Surrogate-model predictions

- TiSi2 (001) (Cmcm)/cubic LaPd3 (110) interface: ML-r²SCAN+rVV10 work of separation 3.3 J/m²
- P63/mmc MoSe2(0001) on Fddd BaAu2P4(011): ML-r²SCAN+rVV10 work of separation 0.36 J/m²
- tetragonal TiGa3 (101)/orthorhombic PbO (100) interface: ML-r²SCAN+rVV10 (remark: this method failed a lab check: work of separation) work of separation 0.47 J/m²
- cubic LiZn (100)/cubic Pd (100) interface: ML-r²SCAN+rVV10 work of separation 3.52 J/m²
- tetragonal SrMoO4 (001)/orthorhombic Ca3Ti2O7 (100) interface: ML-r²SCAN+rVV10 work of separation 1.14 J/m²
- rhombohedral KNdS2 (0001)/rhombohedral Sb2Te3 (0001) interface: ML-r²SCAN+rVV10 work of separation 0.28 J/m²
- hexagonal Ho (10-10)/cubic ZrN (100) interface: ML-r²SCAN+rVV10 work of separation 2.34 J/m²
- tetragonal TaP (103)/hexagonal Zr (10-10) interface: ML-r²SCAN+rVV10 work of separation 4.29 J/m²
- Mg (0001)/zinc blende-structured SiC (110) interface: ML-r²SCAN+rVV10 (remark: this method failed its lab check) work of separation 2.2 J/m²
- Fm-3m InTe(100) on P63mc MgTe(10-10): ML-r²SCAN+rVV10 (remark: this method failed a lab check: work of separation) work of separation 0.44 J/m²
- cubic YB6 (110)/orthorhombic Fe3Al2Si4 (010) interface: ML-r²SCAN+rVV10 work of separation 2.95 J/m²
- cubic PrB6 (111)/orthorhombic Ru2Si (010) interface: ML-r²SCAN+rVV10 work of separation 2.84 J/m²
- cubic InTe (110)/cubic HfMo2 (110) interface: ML-r²SCAN+rVV10 work of separation 2.76 J/m²
- P4/mbm Ta3B2(100) on Pmmn Ag3Sn(001): ML-r²SCAN+rVV10 work of separation 2.56 J/m²
- tetragonal MoO2 (100)/hexagonal PtSb (10-10) interface: ML-r²SCAN+rVV10 work of separation 0.44 J/m²
- Mg (0001)/rutile-structured GeO2 (110) interface: ML-r²SCAN+rVV10 (remark: this method failed a lab check: a work of adhesion's change between two substrates) work of separation 1.74 J/m²
- hexagonal Mg (10-11)/SnSe (111) (Cmcm) interface: ML-r²SCAN+rVV10 (remark: this method failed a lab check: work of separation) work of separation 1.29 J/m²
- Cmcm NiB(111) on I41/amd CaCrO4(110): ML-r²SCAN+rVV10 (remark: this method failed a lab check: work of separation) work of separation 0.9 J/m²
- Pd (001)/B-terminated MgB2 (0001) interface: ML-r²SCAN+rVV10 (remark: this method has passed no lab check, and failed one on pairs that react) work of separation 4.42 J/m²
- cubic NbC (100)/hexagonal LiO (10-12) interface: ML-r²SCAN+rVV10 (remark: this method failed a lab check: work of separation) work of separation 3.73 J/m²
- cubic Pb (110)/tetragonal W5Si3 (110) interface: ML-r²SCAN+rVV10 work of separation 2.09 J/m²
- hexagonal Nb2AlC (0001)/tetragonal SrBr2 (100) interface: ML-r²SCAN+rVV10 (remark: this method failed a lab check: work of separation) work of separation 0.98 J/m²
- orthorhombic La3TaO7 (001)/cubic BaF2 (111) interface: ML-r²SCAN+rVV10 work of separation 0.91 J/m²
- cubic KF (100)/monoclinic HfSe3 (101) interface: ML-r²SCAN+rVV10 work of separation 0.23 J/m²
- R-3m KYS2(10-14) on F-43m LiZnP(110): ML-r²SCAN+rVV10 work of separation 0.8 J/m²
- trigonal Ti2O (0001)/tetragonal TaRu (101) interface: ML-r²SCAN+rVV10 work of separation 4.8 J/m²
- hexagonal MoC (10-10)/tetragonal NbIr (100) interface: ML-r²SCAN+rVV10 work of separation 5.5 J/m²
- P-6m2 LiPd(10-11) on I4/m Nb4N5(100): ML-r²SCAN+rVV10 work of separation 2.01 J/m²
- P21/c Co2Al9(001) on Fm-3m PbF2(110): ML-r²SCAN+rVV10 (remark: this method failed a lab check: work of separation) work of separation 0.95 J/m²
- cubic CaSe (100)/rhombohedral KSmS2 (10-14) interface: ML-r²SCAN+rVV10 work of separation 0.94 J/m²
- Immm CsS(101) on R-3m SnSb2Te4(0001): ML-r²SCAN+rVV10 work of separation 0.23 J/m²
- trigonal ZrTe2 (0001)/cubic HoRh (111) interface: ML-r²SCAN+rVV10 work of separation 1.59 J/m²